tetragonal MgNiF4 in I41md, #109 | ML-r2SCAN+U | modulus of rigidity: 48.6 GPa
trigonal Sr6N3HBr2 in P-3m1, #164 | ML-r²SCAN | modulus of rigidity: 31.4 GPa
hexagonal YNi4B in P6/mmm, #191 | ML-r²SCAN | modulus of rigidity: 83 GPa
Ba4GaBi4 in P42/nmc | ML-r2SCAN+rVV10 | modulus of rigidity: 12.1 GPa
tetragonal Mg2Rh2Cu in P4/mbm, #127 | ML-r²SCAN | modulus of rigidity: 50 GPa
cubic Rh4Be3Ru in Im-3m, #229 | ML-r²SCAN | modulus of rigidity: 114 GPa
La3NTe in P63/mmc | ML-r2SCAN+rVV10 | modulus of rigidity: 27.9 GPa
monoclinic Sn6SbTe3Se2 in C2/m, #12 | ML-r2SCAN+rVV10 | modulus of rigidity: 22.8 GPa
ZrTi2C2 in P-3m1 | ML-r²SCAN | modulus of rigidity: 77 GPa
Mg3Zn3Te2O12 in Ia-3d | ML-r2SCAN+rVV10 | modulus of rigidity: 55 GPa
Cd4Se3Cl2 in P21 | ML-r2SCAN+rVV10 | modulus of rigidity: 9.4 GPa
orthorhombic La2GaP3 in Pnma, #62 | ML-r²SCAN | modulus of rigidity: 43.0 GPa